A fitted model's guesses for materials that may not exist (not first-principles results)

Compound & Symmetry & System & Theory & Remark & Result \\
\hline
Ba3Ca2C2N6 & C2/c & neutral N vacancy, N-rich & ML-r²SCAN & - & defect formation energy 2.9 eV \\
As4B6O15 & R3, No. 146 & O vacancy, growth conditions giving the lowest defect formation energy & ML-r2SCAN with HSE06 band edges & further charges may be stable & formation energy with the Fermi level at midgap 2.4 eV \\
ZnHf4C2Ge2 & R3m, No. 160 & - & ML-r²SCAN & - & bulk modulus 147 GPa \\
Pt2NiZn2MnO9 & Cmmm, No. 65 & - & ML-r2SCAN+U+rVV10 & - & effective mass of electrons 2.0 mₑ \\